Properties of Co3As2O8
ML-estimated incompressibility: 131 GPa
Under ambient conditions, rhombohedral Sr2Pd3O8 [R-3m] has an ML-estimated bulk modulus of 141 GPa.
For Cs0.2Li0.8CaF3: ML-estimated volume modulus ≈ 47.6 GPa
The material of interest, Li(CoAs3)4, has an ML-estimated bulk modulus B of 120 gigapascals.
The standard ML-estimated bulk modulus B of Mg(FeBi3)4 is 58 GPa.
In the case of FeNiGa, the room-temperature ML-estimated bulk modulus is 138 gigapascals.
The ML-estimated bulk modulus associated with LaMn2Al9 is 87 GPa.
The ML-estimated bulk modulus of NaCoS2 is roughly 60 GPa.